Surrogate-model predictions for possibly hypothetical materials.

We ran ML-r2SCAN meta-GGA on LaZr2NbO8 in I-42m, no. 121 and found that its r2SCAN electronic dielectric constant is 4.82.

We ran ML-r2SCAN meta-GGA on Na2BiAsSeS3 in P1, no. 1 and found that its r2SCAN electronic dielectric constant is 7.58.

We ran ML-r²SCAN+U+rVV10 and HSE06 on rubidium manganese bromide in P63/mmc, no. 194 and found that its electronic part of the relative permittivity (εel) is 3.19.

When K3Cu2AgHg3S6 in Cm, no. 8 is calculated with ML-HSE06 hybrid DFT, the electronic part of the relative permittivity (εel) is 5.27.

When AgGaAl4Se8 in P-42m, no. 111 is calculated with ML-HSE06 hybrid DFT, the electronic part of the relative permittivity (εel) is 5.69.

We ran ML-r2SCAN meta-GGA on CaTiTeO6 in P-31c and found that its r2SCAN electronic dielectric constant is 3.82.

When Hf2NiTe4O10Cl2 in P-1, no. 2 is calculated with ML-HSE06 hybrid DFT, the electronic part of the relative permittivity (εel) is 4.18.

We ran ML-r²SCAN and HSE06 on Cu(HSO3)2 in P21/c, no. 14 and found that its electronic part of the relative permittivity (εel) is 2.69.